Output of a DFT surrogate for real and hypothetical materials:

Compound	Space group	Functional	Remark	Result
non-crystalline Ti0.44Se0.38S0.18	-	ML-r2SCAN+rVV10	a learned potential made the glass	⟨CN⟩ 6.4
NaPt3Be2	P4/mmm	ML-r²SCAN	-	imaginary permittivity ε″ at 633 nm 16.5
ZnTe6O13	R-3	ML-r2SCAN shifted to the HSE06 gap	-	absorption coefficient at 589 nm from direct transitions 0.0 per μm
MnNiIr	Cmcm	ML-r²SCAN	-	interband ε_2 at 1 eV 54.2
In5O6	Cmmm	ML-r²SCAN	-	interband ε_2 at 0.5 eV 3.61
Sr2HfSnO6	Fm-3m	ML-r²SCAN	-	θ_D (from mean phonon frequency) 583 K
ScIrTaO6	P42nm	ML-HSE06	-	predicted direct band gap 1.64 eV
LaFeMn3Cu	P-6m2	ML-r²SCAN	-	interband ε_2 at 2 eV 19.6
RbTlPt4Cl14O4	P1	ML-r2SCAN+U+rVV10	-	lattice vibrational free energy at 50 K 42.1 meV/atom
LiScHf2N4	Cmcm	ML-r2SCAN shifted to the HSE06 gap	-	predicted blueshift of the absorption onset from the bandgap 0.927 eV
Cs4BrCl3F16	P-1	ML-r2SCAN shifted to the HSE06 gap	-	absorption coefficient at 589 nm from direct transitions 0.0 per μm
InBiO5	C2/c	ML-r2SCAN+U	-	lattice vibrational free energy at 298 K 28 meV/atom
Zr5Cu8Zn2In5	R-3m	ML-r²SCAN	-	energy gain of the FM state over the most stable alternative spin configuration 0 meV per magnetic atom
Ca2PbZrO6	R3	ML-r²SCAN	-	effective mass of holes in the a–b plane 4.3 m₀
SrPtRhAs2	Ima2	ML-r²SCAN	-	cohesive energy of the solid 4.53 eV/atom
Sc8Ni3Ru4	P4/mmm	ML-PBEsol	-	density of states at the Fermi energy 0.519 per eV per atom